| formula | space group | functional | predicted energy gap [eV] |
|---|---|---|---|
| RaSiBP₃ | #146 | ML-HSE06 | 1.3 |
| ScIn(BO₃)₂ | #148 | ML-HSE06 | 6.0 |
| AgBiSeF2 | Cmcm | ML-HSE06 | 2.5 |
| Li₄NiWO₆ | #5 | ML-HSE06 | 4.3 |
| C₁₁H₁₉NO₈ | #4 | ML-G0W0 with spin-orbit coupling | 7.8 |
| KTlPaCl₆ | #163 | ML-HSE06 | 3.4 |
| AgGaSe₂ | #115 | ML-HSE06 | 0.8 |
| C12H8CuIN4 | P-1 | ML-HSE06 | 2.2 |
| SnGaTe2 | Pmc21 | ML-HSE06 | 0.0 |
| NbNiP₈ | #163 | ML-HSE06 | 0.0 |
| (H₃O)HSO₄ | #14 | ML-HSE06 | 8.1 |
| Sr₄P₂HI | #4 | ML-HSE06 | 2.4 |
| Sn(CO₃)₂ | #14 | ML-HSE06 | 5.0 |
| PdGaP | #166 | ML-HSE06 | 0.0 |
| Gd₈Lu₁₆C₉N₂O | #186 | ML-HSE06 | 0.0 |
| SrZnAl₂S₅ | #33 | ML-HSE06 | 4.2 |
| Ag₁₆Ge₇OsSe₈S₁₆ | #1 | ML-HSE06 | 1.2 |
| C₈H₁₃Br₂SO₄ | #4 | ML-HSE06 | 5.0 |
| HgCd6S7 | R3 | ML-G0W0 with spin-orbit coupling | 2.0 |
| K₃TlAl₂P₁₈ | #1 | ML-HSE06 | 2.0 |
| Mg₃₁RuC₄₈ | #8 | ML-HSE06 | 1.8 |
| FeV(BO₃)₂ | #14 | ML-HSE06 | 2.3 |
| CsIBr₄ | #15 | ML-HSE06 | 2.9 |
| ZrSbSe | #12 | ML-HSE06 | 0.0 |